Estimated by a model fitted to DFT

1. TaB2 (0001) on DyCl3 (001): ML-r2SCAN+rVV10 (remark: this method failed a lab check: work of separation) work of separation 1.08 J/m²
2. Ti3B4 (001) on trigonal Si3N4 (10-10): ML-r2SCAN+rVV10 (remark: this method failed a lab check: work of separation) work of separation 3.29 J/m²
3. NbRh3 (110) on LiC (011): ML-r2SCAN+rVV10 (remark: this method failed a lab check: work of separation) work of separation 2.34 J/m²
4. V (110) on SrMg (111): ML-r2SCAN+rVV10 work of separation 2.28 J/m²
5. NdTe (100) on SrPd5 (0001): ML-r2SCAN+rVV10 work of separation 2.76 J/m²
6. BaNb4O6 (001) on Pt (100): ML-r2SCAN+rVV10 work of separation 2.34 J/m²
7. Ag2GeS3 (100) on PbS (100): ML-r2SCAN+rVV10 work of separation 0.38 J/m²
8. NbB2 (0001) on TmMg (100): ML-r2SCAN+rVV10 work of separation 4.22 J/m²
9. Pt3Ge (112) on CdTe (110): ML-r2SCAN+rVV10 (remark: this method failed a lab check: work of separation) work of separation 1.27 J/m²
10. Sr2Nb2O7 (010) on RbHoS2 (10-14): ML-r2SCAN+rVV10 work of separation 0.73 J/m²
11. ZrB2 (10-11) on Ti6O (0001): ML-r2SCAN+rVV10 work of separation 4.49 J/m²
12. P-31c Ti3O(10-10) on P63/m Ti3Se4(10-10): ML-r2SCAN+rVV10 work of separation 2.11 J/m²
13. ScPd3 (100) on cubic C (100): ML-r2SCAN+rVV10 (remark: this method failed a lab check: work of separation) work of separation 4.41 J/m²
14. Cd (0001) in contact with MoSi2 (101): ML-r2SCAN+rVV10 (remark: this method has passed no lab check, and failed one on pairs that react) work of separation 1.5 J/m²
15. Ta2Se3 (10-1) on Pr2O2S (0001): ML-r2SCAN+rVV10 (remark: this method failed a lab check: work of separation) work of separation 0.55 J/m²
16. WB2 (0001) on PrMg2 (111): ML-r2SCAN+rVV10 work of separation 3.47 J/m²